At the ML-r2SCAN level, Ta3W2Co intermetallic (P4/mmm) shows an elastic anisotropy (universal index) of 0.146.